Rb2CrCl5F (space group I4mm) was studied in ML-r2SCAN+U+rVV10, where its electron effective mass equals 7.0 electron masses. K2Na2BeP2 (space group No. 166) was studied in ML-r²SCAN, where its electron effective mass equals 0.31 electron masses. BaGa2B2O7 (space group No. 63) was studied in ML-r²SCAN, where its electron effective mass equals 0.49 electron masses. Within ML-r2SCAN+U, Sc2MnO4 (space group No. 67) is found to have an electron effective mass of 1.02 electron masses. Li2MnNiTeO3 (space group No. 62) was studied in ML-r2SCAN+U, where its electron effective mass equals 1.83 electron masses. SrZnTi2N4 (space group No. 2) was studied in ML-r²SCAN, where its electron effective mass equals 1.58 electron masses. Within ML-r²SCAN, Na2Tl2PuO6 (space group No. 12) is found to have an electron effective mass of 4.3 electron masses. Within ML-r2SCAN+rVV10, Cd4H8S4I7F (space group No. 51) is found to have an electron effective mass of 0.39 electron masses.